Surrogate-model predictions

Within ML-predicted r2SCAN+rVV10, B-terminated YB₂ (0001) with a Sn (100) overlayer (remark: this method has passed no lab check, and failed one on pairs that react) is found to have an interface separation energy of 2.47 J/m². a hexagonal CdS (112̄0)/cubic InP (110) stack was studied in ML-predicted r2SCAN+rVV10, where its work of separation per unit area equals 0.61 J/m². an orthorhombic Ir₃Si₄ (100)/rhombohedral Ni₃Se₂ (101̄1) stack was studied in ML-predicted r2SCAN+rVV10, where its work of separation per unit area equals 1.75 J/m². Within ML-predicted r2SCAN+rVV10, a cubic SrCl₂ (111)/cubic CoCr₂O₄ (100) stack is found to have a work of separation per unit area of 1.04 J/m². a face-centered cubic Al (111)/monoclinic NbAs₂ (201̄) stack was studied in ML-predicted r2SCAN+rVV10, where its work of separation per unit area equals 1.8 J/m². Within ML-predicted r2SCAN+rVV10, Fm-3m Cu(110) on P-6m2 ZrTe(10-10) is found to have a work of separation per unit area of 1.26 J/m². Within ML-predicted r2SCAN+rVV10, P-6m2 WN(10-12) on F-43m BAs(110) (remark: this method failed a lab check: work of separation) is found to have a work of separation per unit area of 3.03 J/m². a chalcopyrite-type CuPN₂ (101)/cubic MgSe (100) stack was studied in ML-predicted r2SCAN+rVV10, where its work of separation per unit area equals 1.16 J/m².